Estimated by a model fitted to DFT

We ran estimated r2SCAN on interstitially diffusing F, q = +1 in GaN (wurtzite) and found that its hopping barrier for long-range diffusion is 1.87 eV.
When the 1NN complex of substitutional Ca on the Mo site with the F_i defect in molybdenite (MoS2) [P63/mmc] is calculated with surrogate HSE06, the binding energy of the pair in charge state -1 is 1.04 eV.